At the ML-r²SCAN level, Mo3Si2 (space group P4/mbm) shows a mean linear thermal expansion at 300 K of 7.0 ppm/K.

According to ML-HSE06+SOC, Si0.21875Ge0.78125/Si on Si0.375Ge0.625(001) (remark: this method failed a lab check) has an electron barrier from the first layer into the second of -0.68 eV.

At the ML-r²SCAN+rVV10 level, the cubic yttrium oxide (110)/rock-salt nickel oxide (100) interface (remark: this method failed a lab check) shows a work of separation of 1.32 J/m².

According to ML-r²SCAN+rVV10, the rhombohedral gallium fluoride (01-12)/orthorhombic dicalcium germanide (001) interface (remark: this method failed a lab check) has a work of separation of 1.95 J/m².

At the ML-r²SCAN with HSE06's shift level, amorphous Sn28Ge14Te38Se20 (remark: a learned potential made the glass; this method failed a lab check) shows an estimated Tauc gap of 0.54 eV.

At the ML-r²SCAN level, the (100) surface of Pr2NiPt2 (space group P4/mbm) shows an adsorption energy of N by r2SCAN of -0.83 eV.

According to ML-r²SCAN, ErAgS2 (space group P3m1) has a static dielectric constant of 14.5.

According to ML-r²SCAN, Mg-B-Mo metallic glass (20 at.% B and 16 at.% Mo, balance Mg) (remark: a learned potential made the glass; the modulus is about 15% above a fully relaxed glass's) has a Young's modulus of 60 GPa.

According to ML-r²SCAN+rVV10, amorphous Ga68Zn32 oxide (remark: a learned potential made the glass) has a density of 5.26 g/cm³.

According to ML-r²SCAN+U and HSE06, SrFe2(P2O7)2 (space group C2/c) has a static dielectric constant of 9.9.

At the ML-HSE level, RbKLi2Te2 (space group P4mm) shows an estimated band gap of 3.15 eV.

According to ML-r²SCAN with HSE06's shift, amorphous Hf52Zr35Co13 oxide (remark: a learned potential made the glass; this method failed a lab check) has an estimated Tauc gap of 4.63 eV.